Task: estimate the ML-r2SCAN+rVV10 result for the Cd(0001)/Sn-terminated CaSnO3(010) interface (remark: this method failed a lab check).
Answer: ideal work of separation (W_sep) 0.98 J/m^2

Task: estimate the ML-r2SCAN+rVV10 result for the TiAl(101)/rutile-structured GeO2(100) interface (remark: this method failed a lab check).
Answer: ideal work of separation (W_sep) 3.34 J/m^2

Q: What does ML-r2SCAN+rVV10 give for the RuAl(110)/TaN-terminated ε-TaN-structured TaN(0001) interface (remark: this method failed a lab check)?
A: The ideal work of separation (W_sep) is 2.93 J/m^2.

Q: What does ML-r2SCAN+rVV10 give for the La(111)/BaO(001) interface (remark: this method failed a lab check)?
A: The ideal work of separation (W_sep) is 1.00 J/m^2.

Task: estimate the ML-r2SCAN+rVV10 result for Pt(111) on KBr(001) (rock salt structure) (remark: this method failed a lab check).
Answer: ideal work of separation (W_sep) 0.56 J/m^2

Task: estimate the ML-r2SCAN+rVV10 result for Al(111) on C-ended WC(0001) (tungsten carbide structure) (remark: this method failed a lab check).
Answer: ideal work of separation (W_sep) 5.02 J/m^2

Q: What does ML-r2SCAN+rVV10 give for the Mg(0001)/TaN-terminated Ta2N(10−11) interface (remark: this method failed a lab check)?
A: The ideal work of separation (W_sep) is 1.93 J/m^2.

Task: estimate the ML-r2SCAN+rVV10 result for the CuAu(101)/polar orthorhombic hafnia-structured ZrO2(110) interface (remark: this method failed a lab check).
Answer: ideal work of separation (W_sep) 1.18 J/m^2

Q: What does ML-r2SCAN+rVV10 give for the Cu(001)/C-terminated Ti3AlC(001) interface (remark: this method failed a lab check)?
A: The ideal work of separation (W_sep) is 3.19 J/m^2.

Task: estimate the ML-r2SCAN+rVV10 result for the Pt(111)/ε-TaN-structured TaN(10−11) interface (remark: this method failed a lab check).
Answer: ideal work of separation (W_sep) 3.95 J/m^2

Q: What does ML-r2SCAN+rVV10 give for TiAl(101) on HfGeO4(001) (scheelite structure) (remark: this method failed a lab check)?
A: The ideal work of separation (W_sep) is 2.20 J/m^2.

Task: estimate the ML-r2SCAN+rVV10 result for the Li(110)/corundum-structured Al2O3(0001) interface (remark: this method failed a lab check).
Answer: ideal work of separation (W_sep) 1.69 J/m^2